Surrogate-model predictions

compound & theory & remark & work of separation [J/m²] \\
\hline
Ag (111) [Fm$\bar{3}$m] on top of AgScO$_{2}$ (0001) [R$\bar{3}$m] & ML-estimated r²SCAN+rVV10 & this method failed a lab check: work of separation & 1.7 \\
Fm-3m Pt(110) on R32 Ni3Se2(10-11) & ML-estimated r²SCAN+rVV10 & - & 2.4 \\
Pm-3m KMgH3(110) on Cmc21 HfGeTe4(010) & ML-estimated r²SCAN+rVV10 & - & 0.5 \\
Sn (100)–Sr-terminated SrHfO$_{3}$ (010) interface & ML-estimated r²SCAN+rVV10 & this method failed a lab check: a work of adhesion's change between two substrates & 0.7 \\
LaMg$_{2}$ (100) [Fd$\bar{3}$m] on top of ZnAl$_{2}$Te$_{4}$ (100) [I$\bar{4}$] & ML-estimated r²SCAN+rVV10 & this method failed a lab check: work of separation & 1.6 \\
Al (110) [Fm$\bar{3}$m] on top of SrGa$_{4}$ (112) [I4/mmm] & ML-estimated r²SCAN+rVV10 & - & 1.3 \\
TaB$_{2}$ (10$\bar{1}$1) [P6/mmm] on top of LiI (100) [Fm$\bar{3}$m] & ML-estimated r²SCAN+rVV10 & this method failed a lab check: work of separation & 0.6 \\
Tc (0001) [P6$_{3}$/mmc] on top of ZnF$_{2}$ (100) [P4$_{2}$/mnm] & ML-estimated r²SCAN+rVV10 & this method failed a lab check: work of separation & 1 \\
Cd (10$\bar{1}$0) [P6$_{3}$/mmc] on top of ZrTe (10$\bar{1}$0) [P$\bar{6}$m2] & ML-estimated r²SCAN+rVV10 & - & 0.6 \\
FeNi (001) [P4/mmm] on top of Ti$_{3}$AlC (100) [Pm$\bar{3}$m] & ML-estimated r²SCAN+rVV10 & - & 3.8 \\
Cs$_{2}$HgO$_{2}$ (101) [I4/mmm] on top of SrCuAs (11$\bar{2}$0) [P6$_{3}$/mmc] & ML-estimated r²SCAN+rVV10 & - & 0.9 \\
Ir$_{2}$Si (100) [Pnma] on top of Bi$_{2}$O$_{3}$ (10$\bar{1}$) [P2$_{1}$/c] & ML-estimated r²SCAN+rVV10 & this method failed a lab check: work of separation & 1.1 \\
Im-3m Mo(100) on F-43m BeTe(110) & ML-estimated r²SCAN+rVV10 & this method failed a lab check: work of separation & 2.3 \\
I4/mcm W5Si3(110) on Pm-3m ScAl3(110) & ML-estimated r²SCAN+rVV10 & - & 3.2 \\
TaRu (101) [P4/mmm] on top of CsF (100) [Fm$\bar{3}$m] & ML-estimated r²SCAN+rVV10 & this method failed a lab check: work of separation & 1.1 \\
BiTi$_{8}$O$_{7}$ (010) [Cmmm] on top of W (100) [Im$\bar{3}$m] & ML-estimated r²SCAN+rVV10 & - & 4.1 \\